Estimated by a model fitted to DFT

Task: estimate the ML-r2SCAN+rVV10 result for PtTe(0001) (R3̄m)/PdCu₃(111) (Pm3̄m).
Answer: work of separation (WoS) 1.64 J m⁻²

Q: What does ML-r2SCAN+rVV10 give for Nb(110)/N-ended Ta₂N(0001) (remark: this method has passed no lab check, and failed one on pairs that react)?
A: The interfacial cleavage energy is 4.76 J m⁻².

Q: What does ML-r2SCAN+rVV10 give for ZrB₁₂(100) (Fm3̄m)/InTe(111) (Fm3̄m)?
A: The work of separation (WoS) is 1.52 J m⁻².

Q: What does ML-r2SCAN+rVV10 give for GaP(100) (F4̄3m)/AlGaAs₂(100) (P4̄m2) [zincblende (110)]?
A: The work of separation (WoS) is 1.1 J m⁻².

Q: What does ML-r2SCAN+rVV10 give for Nb₂GaC(0001) (P6₃/mmc)/IrO₂(110) (P4₂/mnm)?
A: The work of separation (WoS) is 5 J m⁻².

Q: What does ML-r2SCAN+rVV10 give for W(100) (Im3̄m)/Ti₈C₅(0001) (R3̄m)?
A: The work of separation (WoS) is 5.51 J m⁻².

Q: What does ML-r2SCAN+rVV10 give for Ca₃Ti₂O₇(110) (Cmc2₁)/Zn₂PN₃(100) (Cmc2₁)?
A: The work of separation (WoS) is 1.47 J m⁻².

Q: What does ML-r2SCAN+rVV10 give for I4/mcm CoSn2(101) on P63/mmc Mg(10-11)?
A: The work of separation (WoS) is 1.39 J m⁻².

Q: What does ML-r2SCAN+rVV10 give for Au(111) (Fm3̄m)/LaOBr(001) (P4/nmm) (remark: this method failed a lab check: work of separation)?
A: The work of separation (WoS) is 0.36 J m⁻².

Task: estimate the ML-r2SCAN+rVV10 result for ThGe(100) (Fm3̄m)/TiCoSb(110) (F4̄3m) (remark: this method failed a lab check: work of separation).
Answer: work of separation (WoS) 2.23 J m⁻²

Q: What does ML-r2SCAN+rVV10 give for NaHoS₂(0001) (R3̄m)/Sb₂TeSe₂(0001) (R3m)?
A: The work of separation (WoS) is 0.3 J m⁻².

Task: estimate the ML-r2SCAN+rVV10 result for Fm-3m Au(100) on I213 Hg3S2Cl2(100) (remark: this method failed a lab check: work of separation).
Answer: work of separation (WoS) 0.83 J m⁻²